Source of all values: a machine-learned model estimating the named method's output, not calculations or measurements. Some random noise has been added.

Within ML-estimated r2SCAN, the minimum segregation energy (interface minus semiconductor interior, at the most favourable site) for an interface between Ni3Ge (Cu3Au type) and Ge(110) containing substitutional C (remark: an idealized interface) comes to about -0.80 eV.
Result for an interstitial F atom trapped by the vacancy-dopant cluster As4V in Si (Fd-3m), ML-estimated HSE06 level, sequential binding energy (energy with which the preformed neutral cluster holds one further neutral interstitial): 0.3 eV.
The ML-estimated HSE06 number for the neutral complex binding energy of orthorhombic Si2N2O containing substitutional H on the O site and the Zn interstitial as nearest neighbours is about 2.7 eV.
For the binding energy (cost of moving the two defects far apart, all species neutral) of Ni at an interstitial site and substitutional F on the Si site in adjacent positions in the SiGe, ordered as zinc blende (the real alloy is random) lattice, ML-estimated HSE06 yields 2.0 eV.
Entry for a defect pair in Si with an interstitial Ni atom next to O substituting for Si (remark: all defects neutral): ML-estimated HSE06 defect-defect binding energy = 1.4 eV.
